Estimated by a model fitted to DFT

- R-3m MgB₉N(0001) covered by Fddd TiSi₂(001): ML-estimated r²SCAN+rVV10 (remark: this method failed a lab check: work of separation) interface separation energy 2.98 J/m²
- R-3m AgScO₂(0001) covered by Fm-3m Pd(110): ML-estimated r²SCAN+rVV10 (remark: this method failed a lab check: work of separation) interface separation energy 2.35 J/m²
- Pm-3m VIr₃(111) covered by I4/mcm CoSn₂(110): ML-estimated r²SCAN+rVV10 interface separation energy 3.33 J/m²
- I4/mcm TlInSe₂(100) covered by P2₁/c GeS₂(001): ML-estimated r²SCAN+rVV10 interface separation energy 0.2 J/m²
- Fm-3m Be₂C(111) covered by P6₃/mmc Tb(0001): ML-estimated r²SCAN+rVV10 (remark: this method failed a lab check: work of separation) interface separation energy 1.88 J/m²
- Fm-3m Cu(111) on P4/mmm FeNi(100): ML-estimated r²SCAN+rVV10 interface separation energy 3.67 J/m²
- Fm-3m Rb2SnCl6(100) on Fm-3m LiF(100): ML-estimated r²SCAN+rVV10 interface separation energy 0.15 J/m²
- P3112 V6C5(0001) on P-62m TaN(10-10): ML-estimated r²SCAN+rVV10 interface separation energy 4.7 J/m²
- CuAl2-type W₂B(101) with a Mg(0001) overlayer: ML-estimated r²SCAN+rVV10 (remark: this method has passed no lab check, and failed one on pairs that react) work of interfacial separation per unit area 2.81 J/m²
- R-3c Fe₂O₃(01-12) covered by C2/m TaSb₂(10-1): ML-estimated r²SCAN+rVV10 (remark: this method failed a lab check: work of separation) interface separation energy 0.68 J/m²
- I4/mmm In(110) covered by C2/m Pt₃Si(11-1): ML-estimated r²SCAN+rVV10 interface separation energy 2.43 J/m²
- P-3m1 Sc₂C(01-11) covered by Pm-3m MgAg(111): ML-estimated r²SCAN+rVV10 interface separation energy 1.89 J/m²